Note: every value here is a machine-learned estimate of the named method's result; none was calculated or measured. Some random noise has been added.

The short answer is that the ML-predicted HSE06 binding energy (neutral defects, positive means attraction) for the B-vacancy pair (B_i–V_W) in 2H-tungsten diselenide is 3.2 eV.
Applied to the fluorine-phosphorus pair (F(O)–P(Ce)) in fluorite CeO2, ML-predicted HSE06 gives the E_bind (energy cost of separating the pair) for neutral defects as about 0.2 eV.
For the Mo-Ti pair (Mo_Ga–Ti_Ga) in zincblende GaSb, ML-predicted HSE06 gives the binding energy (positive if they attract) (between neutral defects) as about 0.5 eV.
Density functional theory with ML-predicted HSE06 puts the E$_{bind}$ for neutral defects (> 0 is attractive) for a nearest-neighbor Hf$_{\mathrm{i}}$–Au$_{\mathrm{i}}$ pair in θ-Al$_{2}$O$_{3}$ (C2/m) at 3.4 eV.
Checked the ML-predicted HSE06 E_b (isolated defects minus complex) for neutral defects for the Se_C–H_i center in 4H-silicon carbide and got 0.7 eV.
The predicted binding energy (positive if they attract) (between neutral defects) for V_Si-Cu_Si in zirconium(IV) silicate (I4_1/amd), using ML-predicted HSE06, is 0.65 eV.
[ML-predicted HSE06] The binding energy (energy cost of separating the pair) for neutral defects for the N_O–B_i center in monoclinic gallia is 3.52 eV.
For the binding energy of the complex (positive = bound) for neutral pair from neutral constituents of copper at an interstitial site complexed with gold at an interstitial site (Cuᵢ–Auᵢ) in zircon-type hafnium orthosilicate, ML-predicted HSE06 yields 3.5 eV.
